Within ML-r²SCAN, amorphous Co80B8Fe12 (remark: a learned potential made the glass) is found to have a mass per unit volume of 8.54 g cm⁻³.
a-(HfO2)0.901(La2O3)0.049(Al2O3)0.049 was studied in ML-r2SCAN+rVV10 (remark: a learned potential made the glass), where its mass per unit volume equals 8.74 g cm⁻³.
Within ML-r2SCAN+rVV10, a-Y43Te57 (remark: a learned potential made the glass) is found to have a mass per unit volume of 5.42 g cm⁻³.
a-In17Ge5Se78 was studied in ML-r2SCAN+rVV10 (remark: a learned potential made the glass), where its mass per unit volume equals 4.81 g cm⁻³.
Within ML-r2SCAN+rVV10, a-Ge65Sb17Te18 (remark: a learned potential made the glass) is found to have a mass per unit volume of 5.53 g cm⁻³.
amorphous Si76Sr13Y11 oxide was studied in ML-r2SCAN+rVV10 (remark: a learned potential made the glass), where its mass per unit volume equals 2.93 g cm⁻³.
Within ML-r2SCAN+rVV10, a-Ge25Se25S50 (at.%) (remark: a learned potential made the glass) is found to have a mass per unit volume of 3.05 g cm⁻³.
W85Zr15 metallic glass was studied in ML-r²SCAN (remark: a learned potential made the glass), where its mass per unit volume equals 15.99 g cm⁻³.